## triclinic Te₈H₁₁Lu₃O₆S [P1̄]
ML-r2SCAN+rVV10 results
energy spacing of the two uppermost valence bands: 0.22 eV

## In17Cu7Ag4P6S22 [Pccn]
ML-r2SCAN+rVV10 results
energy spacing of the two uppermost valence bands: 0.00 eV

## orthorhombic SnBr₂ [Cmcm]
ML-r2SCAN+rVV10 results
energy spacing of the two uppermost valence bands: 0.36 eV

## orthorhombic AuLaBaS₃ [Cmcm]
ML-r2SCAN+rVV10 results
energy spacing of the two uppermost valence bands: 0.01 eV

## MgSr(SO4)2 [C2/m]
ML-r2SCAN results
energy spacing of the two uppermost valence bands: 0.11 eV

## Li2PdBr4 [P213]
ML-r2SCAN results
energy spacing of the two uppermost valence bands: 0.01 eV

## Ag2BeSiS4 [I-42m]
ML-r2SCAN results
energy spacing of the two uppermost valence bands: 0.13 eV

## KIn(NO3)Cl3 [P21/c]
ML-r2SCAN results
energy spacing of the two uppermost valence bands: 0.00 eV

## orthorhombic OAl₁₀S₁₀ [Pbam]
ML-r2SCAN+rVV10 results
energy spacing of the two uppermost valence bands: 0.02 eV

## P2SeO7 [Pa-3]
ML-r2SCAN results
energy spacing of the two uppermost valence bands: 0.00 eV

## Sr3Sn2HgTe8 [P-1]
ML-r2SCAN results
energy spacing of the two uppermost valence bands: 0.07 eV

## orthorhombic AlBa₃F₉ [Pnma]
ML-r2SCAN results
energy spacing of the two uppermost valence bands: 0.00 eV

## LiBaSbCl6 [P312]
ML-r2SCAN+rVV10 results
energy spacing of the two uppermost valence bands: 1.22 eV

## monoclinic PaCa₂Rb₃S₆ [C2/m]
ML-r2SCAN+rVV10 results
energy spacing of the two uppermost valence bands: 0.00 eV

## ZrOSeCl6 [P21/c]
ML-r2SCAN+rVV10 results
energy spacing of the two uppermost valence bands: 0.00 eV

## monoclinic CdLi₇Sr₇K₁₄Br₃₇ [P2₁/m]
ML-r2SCAN+rVV10 results
energy spacing of the two uppermost valence bands: 0.00 eV